PtP2Se6 (#12) by ML-r²SCAN => r2SCAN-calculated ε_inf 11
Zn2GeTe4 (#121) by ML-r2SCAN and r2SCAN+rVV10 => high-frequency dielectric constant ε∞ 9
GeAsP (#4) by ML-r2SCAN and r2SCAN+rVV10 => high-frequency dielectric constant ε∞ 12
Zn3Br2Cl2O (#92) by ML-r²SCAN => r2SCAN-calculated ε_inf 3.3
Cd4Al6O12Te (I-43m) by ML-r²SCAN => high-frequency dielectric constant ε∞ 3.3
Ca2TiO4 (Pnma) by ML-r²SCAN => high-frequency dielectric constant ε∞ 3.2
ordered Rb0.5Li0.5F (#15) by ML-HSE => high-frequency dielectric constant ε∞ 2.0
La2ZnO4 (Cmce) by ML-HSE => high-frequency dielectric constant ε∞ 4.4
KAlO2 (Fd-3m) by ML-HSE => high-frequency dielectric constant ε∞ 2.4
RbFe(SO4)2 (#147) by ML-HSE => high-frequency dielectric constant ε∞ 2.8
Ba4Fe3O10 (#64) by ML-r2SCAN+U and HSE06 => high-frequency dielectric constant ε∞ 5.7
PAsS3 (#62) by ML-r2SCAN and r2SCAN+rVV10 => high-frequency dielectric constant ε∞ 7.8
Ba2Mg2BiPO (#2) by ML-HSE => high-frequency dielectric constant ε∞ 7.7
CaMg2MoN4 (#31) by ML-r²SCAN => high-frequency dielectric constant ε∞ 4.9
FeBO2 (#194) by ML-HSE => high-frequency dielectric constant ε∞ 4.5
Ca3Sc2Ti3O12 (#230) by ML-r²SCAN => r2SCAN-calculated ε_inf 3.8
Bi8O13 (#1) by ML-HSE => high-frequency dielectric constant ε∞ 5.5
NaBa2AgO4 (#123) by ML-r²SCAN => r2SCAN-calculated ε_inf 4.6
NaNbO3 (#62) by ML-PBE0 => high-frequency dielectric constant ε∞ 4.7
CsTa4N7 (#62) by ML-r²SCAN => high-frequency dielectric constant ε∞ 6.6
PF3 (R3m) by ML-r²SCAN => r2SCAN-calculated ε_inf 2.0
BaCu3NbO5 (P2221) by ML-r²SCAN => high-frequency dielectric constant ε∞ 5.5
double perovskite NaGdMgWO6 by ML-HSE => high-frequency dielectric constant ε∞ 3.9
KIn(TeO3)2 (Pnma) by ML-HSE => high-frequency dielectric constant ε∞ 3.5
Na3TaO4 (#13) by ML-r²SCAN => r2SCAN-calculated ε_inf 3.1
Sb2H20W2C12O15 (#155) by ML-r²SCAN => r2SCAN-calculated ε_inf 2.8
CdScF5 (Pmn21) by ML-HSE => high-frequency dielectric constant ε∞ 2.3
Mo2Se5 (C2/m) by ML-r²SCAN => high-frequency dielectric constant ε∞ 12
Li3Ga2AlSe6 (I-4) by ML-r²SCAN => high-frequency dielectric constant ε∞ 5.1
Rb6Na2Zr18SeO43 (#176) by ML-r²SCAN => r2SCAN-calculated ε_inf 3.8
LaGaSe4 (#11) by ML-HSE => high-frequency dielectric constant ε∞ 7.4
VTaO5 (#9) by ML-r²SCAN => r2SCAN-calculated ε_inf 4.7